# Properties predicted by machine learning for known or invented materials (not simulated directly)

crystal  symmetry  method  shear modulus [GPa]
Hf8V3CoRh4  #166  ML-r2SCAN  72
IrPd2Pt  #99  ML-PBEsol  99